# Approximate values from a learned model for known or invented materials

Si0.46875Ge0.53125/Si0.78125Ge0.21875 heterojunction (substrate: Si0.5Ge0.5(001))
functional: ML-HSE06 + spin-orbit coupling
remark: this method failed a lab check
conduction band offset of Si0.78125Ge0.21875 with respect to Si0.46875Ge0.53125: -0.29 eV

NaSbO3/SrHf0.25Ti0.75O3 heterojunction (substrate: KNbO3(001))
functional: an ML model of a dielectric-dependent hybrid + spin-orbit coupling
remark: this method failed a lab check
conduction band offset of SrHf0.25Ti0.75O3 with respect to NaSbO3: 1.59 eV

TiNi on AlGaN2(000-1)
functional: ML-r²SCAN
γ_int: -0.76 J m-2

Y3Rh3Zn8 (Immm)
functional: ML-r²SCAN
ΔHf: -0.51 eV/atom

Au4Sn (I4/m)
functional: ML-r²SCAN
predicted Eg: 0.00 eV

Zn5CN2 (I-4m2), neutral Va_N defect, N-rich regime
functional: ML-r2SCAN+rVV10
formation energy E_f: 0.66 eV

Pt(111) on top of fluorite-type SrF2(111)
functional: ML-r2SCAN+rVV10
remark: this method failed a lab check
W_sep: 0.53 J m-2

amorphous SiO2/HfO2 with an oxide layer of 50% Ga and 50% Ti, at 3.6×10¹⁴ cations/cm²
functional: ML-r²SCAN
remark: a learned potential made the glass; this method failed a lab check; the HfO2 is largely crystalline
ΔVth: 0.046 V